Formula; Space group; System; Functional; Ionization energy [eV]
HfSe2; No. 166; (0001) facet, from the bulk band edges; ML-HSE06; 6.06
Sc2WO6; No. 136; (100) facet, from the bulk band edges; ML-r2SCAN; 7.94
Zn5TeS4; No. 119; (1110) facet, from the bulk band edges; ML-r2SCAN; 5.58
CaMgSi; No. 62; (100) facet, from the bulk band edges; ML-HSE06; 2.01
MgZrF6; No. 225; (100) facet, from the bulk band edges; ML-HSE06; 11.87
BAlAsP; No. 160; (11-20) facet, from the bulk band edges; ML-r2SCAN; 5.11
Cs2W2O7; Cmc21; (010) surface, from the bulk band edges; ML-HSE06; 5.75
Ni2ZnO3; No. 164; (10-11) facet, from the bulk band edges; ML-r2SCAN; 5.00
HgBeSe2; No. 15; (51-1) facet, from the bulk band edges; ML-r2SCAN+rVV10; 5.93
BiAlS3; No. 62; (001) facet, from the bulk band edges; ML-r2SCAN+rVV10; 6.28
ScInF6; No. 225; (311) facet, from the bulk band edges; ML-r2SCAN+U; 10.89
TiMn2SiO7; No. 88; (310) facet, from the bulk band edges; ML-HSE06; 7.72
SrV2O6; No. 15; (100) facet, from the bulk band edges; ML-r2SCAN+U; 8.71
La3CuSnS7; No. 173; (10-10) facet, from the bulk band edges; ML-HSE06; 6.09
BaNi2S4; P21/m; (100) surface, from the bulk band edges; ML-r2SCAN; 4.78
Y2Mo4O15; No. 2; (1-10) facet, from the bulk band edges; ML-HSE06; 8.75
Tl2Ba2GeSe5; P21; (102) surface, from the bulk band edges; ML-HSE06; 4.70
Nb2O5; No. 15; (100) facet, from the bulk band edges; ML-r2SCAN; 8.04
KInGe2O6; C2/c; (110) surface, from the bulk band edges; ML-r2SCAN; 7.20
SrAlF5; No. 19; (120) facet, from the bulk band edges; ML-r2SCAN; 9.53
BiTaS4; P2/c; (010) surface, from the bulk band edges; ML-r2SCAN; 6.00
Ba2TiO4; No. 139; (100) facet, from the bulk band edges; ML-r2SCAN; 4.16
SnTa4Nb4O21; P2/c; (10-1) surface, from the bulk band edges; ML-HSE06; 7.09
LaFeTeO6; No. 163; (10-12) facet, from the bulk band edges; ML-HSE06; 7.77